Machine-learning estimates, not calculations

* α-Al2O3, Y on Al's site next to Zr on Al's site: estimated HSE06 binding energy (positive if they attract) (Y_Al(0) + Zr_Al(0) → Y_Al–Zr_Al(0)) 0.36 eV
* m-ZrO2, B on Zr's site next to Ca on Zr's site: ML-estimated HSE06 binding energy (Fermi level at the host's own trapped hole's level) 1.27 eV
* hafnon, HfSiO4, yttrium at a hafnium site beside a Se_O substitution: ML-predicted HSE06 E_B (neutral) 1.86 eV
* monoclinic HfO2 in P21/c, Zr_Hf-H_i pair: ML-predicted HSE06 binding energy for all-neutral constituents 0.21 eV
* rock-salt MgO, Ca occupying one Mg site paired with the Li_i defect at nearest-neighbour distance: ML-HSE06 charge-neutral pair binding energy -0.03 eV
* h-BN, first-neighbour pair formed by Ga on the B sublattice and substitutional Cl on the N site: ML-estimated HSE06 energy gain upon Cl_N(+2) + Ga_B(0) → Cl_N–Ga_B(+2) 0.84 eV
* hexagonal La2O3, complex of calcium at a lanthanum site and zirconium at a lanthanum site: surrogate HSE06 energy released by the reaction Ca_La(-1) + Zr_La(-1) → Ca_La–Zr_La(-2) 0.13 eV
* C in Fd-3m, Mg occupying one C site in the first coordination shell of a single Cr interstitial: ML-predicted HSE06 energy released by the reaction Mg_C(0) + Cr_i(+2) → Mg_C–Cr_i(+2) 4.1 eV
* silicon, complex of gold substituting for silicon and substitutional fluorine on the silicon sublattice: estimated HSE06 energy gain upon Au_Si(0) + F_Si(+2) → Au_Si–F_Si(+2) 2.17 eV
* CaF2 in Fm-3m, Mn substituting for Ca in the first coordination shell of the Na-on-Ca substitution: ML-estimated HSE06 binding energy (positive if they attract) (between neutral defects) 2.69 eV
* tetragonal GeO2, N on O's site next to interstitial F: surrogate HSE06 binding energy (positive if they attract) (N_O(0) + F_i(0) → N_O–F_i(0)) 0.62 eV
* rutile TiO2, nearest-neighbour pair of Mg on the Ti sublattice and Fe on the Ti sublattice: estimated HSE06 binding energy (positive if they attract) (between neutral defects) 0.61 eV